Calculated results with some random noise added

| Crystal | Space group | System | Method | Remark | Result |
|---|---|---|---|---|---|
| 4H-SiC | - | nearest-neighbour configuration of As occupying one Si site and the Cl-on-C substitution | approximate HSE06 | - | binding energy associated with As_Si(+1) + Cl_C(-1) + e⁻ → As_Si–Cl_C(-1) 0.94 eV |
| β-Si3N4 | - | P on Si's site next to P on Si's site | approximate HSE06 | - | pair binding energy at total charge 0 1.63 eV |
| monoclinic HfO2 | P21/c | La replacing a Hf atom paired with a Si atom occupying a Hf site | approximate HSE06 | some electrons of La_Hf–Si_Hf(-3) may be the host's own | -1/-3 charge-state transition energy above the VBM 4.95 eV |
| silicon | - | complex of substitutional bismuth on the silicon sublattice and a nitrogen interstitial | approximate HSE06 | - | thermodynamic charge transition level (+2/+1) from the valence band 0.17 eV |
| wurtzite GaN | - | substitutional Mn on the Ga site immediately neighbouring a single Ca atom replacing Ga | approximate HSE06 | - | binding energy for E_F pinned at the conduction band's bottom -0.45 eV |
| α-quartz SiO2 | - | O_i interstitial beside Hf replacing a Si atom | approximate HSE06 | - | binding energy of the pair in charge state 0 0.15 eV |
| bixbyite In2O3 | Ia-3 | sulfur replacing an oxygen atom | approximate HSE06 | the host may rearrange around S_O(+6); S_O(+6) may not be converged; the host may rearrange around S_O(+4); S_O(+4) may not be converged | location of ε(+6/+4) above the valence band edge 0.55 eV |
| diamond (C) | - | B on C's site next to a vacancy of C | approximate HSE06 | - | pair binding energy (B_C(-1) + v_C(-1) → B_C–v_C(-2)) -0.35 eV |
| C-type Sc2O3 | - | vacancy of O next to a vacancy of O | approximate HSE06 | - | +3/+2 level relative to the VBM 3.3 eV |
| β-Ga2O3 | - | He atom at an interstitial site carrying total charge 0 | approximate HSE06 | - | long-range migration barrier (along [0 1 0]) 0.64 eV |
| monoclinic ZrO2 | - | extra F atom between lattice sites as a nearest neighbour of substitutional Ge on the Zr site | approximate HSE06 | Ge_Zr–F_i(+2) can rearrange into a lower defect; Ge_Zr–F_i can rearrange into a lower defect; the host may rearrange around Ge_Zr–F_i(+2); F_i(+1) can rearrange into a lower defect; F_i can rearrange into a lower defect | binding energy for E_F pinned at the host's own trapped hole's level 0.12 eV |
| alpha-Al2O3 | R-3c | Si-on-Al substitution directly beside N at a site normally held by O | approximate HSE06 | - | transition level above valence band (+3/+2) 0.69 eV |
| HfZrO4 | Pc | complex of lanthanum on the hafnium site and a titanium atom occupying a hafnium site, an ordered alloy | approximate HSE06 | the host may rearrange around La_Hf–Ti_Hf(+1); the host may rearrange around La_Hf–Ti_Hf(+2) | transition level below conduction band (+2/+1) 5.07 eV |
| wurtzite AlN | - | 1NN complex of Ge on the Al sublattice with S occupying one N site | approximate HSE06 | - | thermodynamic -1/-2 level above the valence band 5.11 eV |
| wurtzite ZnO | - | Cu on Zn's site next to Li on Zn's site | approximate HSE06 | a level of Li_Zn(0) may be missing; Li_Zn probably holds its hole too weakly here | binding energy (positive if they attract) (between neutral defects) 0.81 eV |
| quartz-type GeO2 | - | F_O-V_O complex | approximate HSE06 | - | complex binding energy for total charge -1 0.99 eV |